BaAuSn4 (space group Cmcm), Au and Sn on each other's sites, charge: 0
functional: ML-r²SCAN
energy required to interchange two atoms on nearby lattice sites: 0.5 eV

Be2CrTaN4 (space group P2/m), Cr and Ta on each other's sites, charge: 0
functional: ML-r²SCAN
energy required to interchange two atoms on nearby lattice sites: -0.7 eV

Nb2B3S (space group P-3m1), B_Nb–Nb_B double antisite, charge: 0
functional: ML-r²SCAN
energy required to interchange two atoms on nearby lattice sites: 6.9 eV

Pb2ZrTiO6 (lead zirconate titanate 50/50) (space group R3), Pb_Zr–Zr_Pb double antisite, charge: 0
functional: ML-r²SCAN
energy required to interchange two atoms on nearby lattice sites: 1.5 eV

HfTaN2 (space group Pnma), Ta_Hf–Hf_Ta double antisite, charge: 0
functional: ML-r²SCAN
energy required to interchange two atoms on nearby lattice sites: 0.8 eV

Nb4Si3 (space group I4/mcm), Nb_Si–Si_Nb double antisite, charge: 0
functional: ML-r²SCAN
energy required to interchange two atoms on nearby lattice sites: 3.9 eV

Sr2MnPbS6 (space group P21/c), Mn_Pb–Pb_Mn double antisite, charge: 0
functional: ML-r²SCAN
energy required to interchange two atoms on nearby lattice sites: 0.6 eV

Ca2NiZn (space group P21/m), Ni_Zn–Zn_Ni double antisite, charge: 0
functional: ML-r²SCAN
energy required to interchange two atoms on nearby lattice sites: 0.2 eV

Zr2B (space group I4/mcm), B_Zr–Zr_B double antisite, charge: 0
functional: ML-r²SCAN
energy required to interchange two atoms on nearby lattice sites: 5.5 eV

Sr2AuRu4Si3 (space group P-4m2), Si_Ru–Ru_Si double antisite, charge: 0
functional: ML-r²SCAN
energy required to interchange two atoms on nearby lattice sites: 1.7 eV

Ag2MgPbS4 (space group I-42m), Ag_Mg–Mg_Ag double antisite, charge: 0
functional: ML-r²SCAN
energy required to interchange two atoms on nearby lattice sites: 0.1 eV

Ba5Ru3O12 (space group P-62m), Ru_Ba–Ba_Ru double antisite, charge: 0
functional: ML-r²SCAN
energy required to interchange two atoms on nearby lattice sites: 4.4 eV